ML-r2SCAN+rVV10 with HSE06 band edges predicts that Pmc21 ScAlN2(010) [wurtzite (10-10)] on Fm-3m CaF2(110), fit 2 has a valence offset (film less substrate) of 5.15 eV.
ML-r2SCAN+rVV10 gives a pair of Al_Tc and Tc_Al antisite defects in TcAlSi in I4mm (charge: 0) an energy to exchange two nearby atoms of 4.17 eV.
ML-r2SCAN gives RaSn in Cmcm a predicted band gap of 0.00 eV.
ML-r2SCAN gives Na2ZnN2H2 in P312 a mean electron mass of 0.33 m_e.
ML-r2SCAN predicts that TmNiPd (110) in Imma has a surface energy of 1.64 J/m2.
ML-r2SCAN+rVV10 gives K2NbAtBr5 in Fmm2 a hole mass of 5.6 m_e.
ML-r2SCAN+rVV10 predicts that amorphous As28Sn19Sb29Si24 (remark: a learned potential made the glass) has a Young's modulus of 43.8 GPa.
ML-r2SCAN predicts that Rb2MgSnS4 in C2 has an electronic permittivity of 3.71.
ML-r2SCAN+rVV10 with HSE06 band edges predicts that P-62m CaAgP(10-10) on P42/mnm TiO2(101) has a valence offset (film less substrate) of 3.17 eV.
ML-r2SCAN predicts that Nb3Mn2Rh (01-11) in P-3m1 has a surface energy of 2.33 J/m2.
ML-r2SCAN predicts that Li6Mo10O33 in P-1 has a hole mass of 11.7 m_e.
ML-r2SCAN predicts that a dilute Ba solute in Sn in I41/amd has a heat of solution from its element of -1.16 eV.